Wherever a method is named below, the value is a machine-learned estimate of what it would give, not a calculation or measurement. Some random noise has been added.

For a system consisting of the 1NN complex of La on the Si sublattice with one As atom in place of a host Si atom in Si (Fd-3m), the ML-predicted HSE06 association energy (energy released on pairing, with all species neutral) is about 1.8 eV.
The ML-predicted HSE06 value of the neutral complex binding energy for a pair of adjacent defects in Si (Fd-3m) comprising interstitial Cu and a substitutional N atom is 1.2 eV.
Here the pair binding energy (energy of the isolated neutral defects minus that of the neutral pair) for substitutional Au in the first coordination shell of Au on the Si sublattice in silicon is given by ML-predicted HSE06 as about 0.80 eV.
In this work, the pair dissociation energy (energy needed to split the neutral pair into isolated neutral defects) for Zn on a host lattice site adjacent to a single Fe atom replacing Ge in Ge at the ML-predicted HSE06 level is 0.1 eV.
The value we adopt for the ML-predicted HSE06 binding energy (separated minus paired, all defects neutral) of the nearest-neighbour configuration of an extra Zr atom between lattice sites and Te on a host lattice site in Ge is 1.0 eV.
The entry for substitutional Pd on the Ge site and one Y atom in place of a host Ge atom side by side in SiGe, ordered as zinc blende (the real alloy is random) records the ML-predicted HSE06 neutral-pair binding energy (positive when the pair is more stable than its separate neutral parts) as 1.4 eV.
Entry for interstitial Ag trapped by the vacancy-dopant cluster Se3V in Ge: ML-predicted HSE06 neutral-interstitial binding energy = 2.6 eV.
Modelling substitutional N adjacent to Fe at an interstitial site in Ge (Fd-3m) (remark: all defects neutral) with ML-predicted HSE06, one finds that the defect-pair binding energy is 2.6 eV.
ML-predicted HSE06 interstitial trapping energy (energy before capture minus energy after, neutral charge states throughout) for interstitial Au trapped by the dopant-decorated vacancy Sn2V in germanium: 3.5 eV.
We report the ML-predicted HSE06 binding energy (separated minus paired, all defects neutral) for SiGe, ordered as zinc blende (the real alloy is random) with the Bi_Si substitutional defect sitting right next to the H interstitial as 0.41 eV.
For a system consisting of the 1NN complex of one Cr atom in an interstitial position with the Pt-on-Ge substitution in SiGe (F-43m), the ML-predicted HSE06 neutral-state binding energy is 1.92 eV.
The interstitial trapping energy obtained with ML-predicted HSE06 for the B interstitial attached to the Sn2V cluster in Si (remark: all defects neutral) is about 5.9 eV.
